Estimated by a model fitted to DFT

[estimated HSE06] HfO2 in Pca21, nearest-neighbor pair of interstitial lithium and a hafnium vacancy (remark: shallow levels aren't counted): -1/-3 thermodynamic level (from VBM) = 1.71 eV